Crystal & Symmetry & Theory & Result \\
\hline
ZnAl2Mn3La6 & Amm2 & ML-r2SCAN meta-GGA & wavelength of the dip in reflectivity 547 nm \\
AlSr & Cmcm & ML-r2SCAN meta-GGA & longitudinal sound velocity 4.42 km/s \\